# Learned estimates of DFT results for materials that may not exist (not simulated directly)

When a tin substitutional on hafnium in orthorhombic Ba3HfF10 (space group Cmcm, orthorhombic) is calculated with ML-r2SCAN with HSE06 band edges (remark: further charges may be stable), the E(0/-) - E_VBM is 6.51 eV.

We ran ML-G0W0 with spin-orbit coupling on orthorhombic PbSbSe2Cl (space group Pnma, orthorhombic) and found that its estimated bandgap energy is 1.64 eV.

We ran ML-HSE on amorphous SiLaScON (23.7 at.% Si, 13.4 at.% La, 2.4 at.% Sc, 39.3 at.% O and 21.2 at.% N) (remark: a learned potential made the glass) and found that its estimated band gap Eg including band-tail states is 4.27 eV.

We ran ML-HSE on rhombohedral BaScAsO (space group R3m, rhombohedral) and found that its high-frequency dielectric constant is 7.06.